Approximate values: calculated results with some random noise added.

For H hopping between interstitial positions in corundum aluminum(III) oxide (q=+1), the approximate HSE migration barrier for 3D percolation is about 0.42 eV.
In the approximate HSE description of Zn hopping between interstitial positions in wurtzite aluminium nitride (q=+2), the (0 0 1) in-plane migration barrier is about 1.12 eV.
The approximate r²SCAN E_mig along [0 0 1] for Ag hopping between interstitial positions in rutile germanium(IV) oxide (q=+2, unpaired electrons: 1) is about 0.5 eV.
The E_mig along [1 1 -1] obtained with approximate HSE for Ge hopping between interstitial positions in garnet Y3Al5O12 (q=+2) is 0.74 eV.
Going by approximate r²SCAN, the (0 1 0) in-plane migration barrier for S hopping between interstitial positions in ordered ferroelectric Hf0.5Zr0.5O2 (q=-2) (remark: In r2SCAN a form with the displaced host atom further from the guest, or the host further rearranged, lies up to 0.2 eV below the lowest compact form) should be 1.18 eV.
[approximate HSE] The (1 0 -1) in-plane migration barrier for Al migration by the vacancy mechanism in TiO2 (I41/amd, anatase, on Ti's site, paired with a vacancy of Ti, charge -5) (remark: The guest and the vacancy have formal charges of one sign, so they may repel, and be kept together only by the definition) is about 2.31 eV.
In approximate r²SCAN, the migration barrier for 3D percolation associated with Cr hopping between interstitial positions in zincblende zinc telluride (q=0, unpaired electrons: 4) (remark: The search reached its limit of time before it had tried every likely hop, so a lower path is likelier than usual; In r2SCAN, at the highest saddle, a mostly filled level lies 0.15 eV above the host's conduction edge, so with that method's gap the defect may not hold this charge there; The lowest form's or the saddle's largest moves, in the smaller cell and then in HSE06, add up to over 0.8 Å, so HSE06's value is less sure) is 0.8 eV.
In approximate HSE, the migration barrier for 3D percolation associated with O hopping between interstitial positions in zincblende zinc telluride (q=-2) is about 1.7 eV.
Q: What is the approximate r²SCAN migration barrier for 3D percolation for Cl hopping between interstitial positions in zincblende boron nitride (q=-1) (remark: The final single points moved r2SCAN's barrier by +0.13 eV, so it depends on the k-points, or on which electronic state a run finds; At the highest saddle the closed shell isn't the lowest electronic state; If the spin changes on the way, to 2 unpaired electrons, the barrier in r2SCAN in the smaller cell could be as low as 2.69 eV)? A: 3.1 eV.
Question: For Vac_O-mediated F_O diffusion in corundum aluminum(III) oxide (q=+3) (remark: The guest and the vacancy have formal charges of one sign, so they may repel, and be kept together only by the definition), what is the migration barrier for 3D percolation in approximate HSE? Answer: 1.4 eV.
Using approximate r²SCAN, we find that the E_mig along [0 0 1] for N hopping between interstitial positions in α-quartz germanium(IV) oxide (q=+3) is about 1.2 eV.
Checked the approximate r²SCAN (0 0 1) in-plane migration barrier for B hopping between interstitial positions in hcp cobalt metal and got 0.67 eV.
